Surrogate-model predictions

alpha-Al2O3, complex formed by a Sn atom occupying an Al lattice site and an interstitial H atom (Sn_Al–H_i)
functional: ML-hybrid DFT (HSE06)
association energy for neutral defects (> 0 is attractive): 2.77 eV

zinc-blende ZnS (F-43m), B on Zn's site next to interstitial H
functional: estimated hybrid DFT (HSE06)
association energy for (B_Zn-H_i)^{0} from B_Zn^{+} + H_i^{-} (> 0 is attractive): 1.6 eV